Formula, Symmetry, Case, Theory, Surface formation energy [J m⁻²]
V3Mn3Fe4Sb2C2, F-43m, (311) surface, ML-r²SCAN, 1.79
Cs2Sb3As6(001) surface, C2/m, -, ML-r2SCAN+rVV10, 0.26